# Estimates from a network trained on simulations for possibly hypothetical materials (not simulated directly)

ML-r²SCAN+rVV10 gives the Al–Te antisite pair in Al₂Te₅ (space group I4/m, #87) (charge: 0) an energy to exchange two nearby atoms of 3.13 eV. ML-r²SCAN+rVV10 predicts that Sb and Po on each other's sites in In4GeSb2Po (space group I-42m) (charge: 0) has an energy to exchange two nearby atoms of -0.06 eV. ML-DFT (r2SCAN) gives the Si–Zn antisite pair in Zn₂SiO₄ (space group I4̄2d, #122) (charge: 0) an energy to exchange two nearby atoms of 3.32 eV. ML-DFT (r2SCAN) gives Zn and Br on each other's sites in ZnBr (space group F-43m) (charge: 0) an energy to exchange two nearby atoms of 3.45 eV.